Estimates for ideal, clean interfaces

## tetragonal Pt2Si(112) on cubic Yb(111)
estimated r²SCAN+rVV10 results
work of separation: 3.7 J/m^2

## tetragonal TiAl3(112) on CrSi2-type NbGe2(10-11)
estimated r²SCAN+rVV10 results
work of separation: 2.6 J/m^2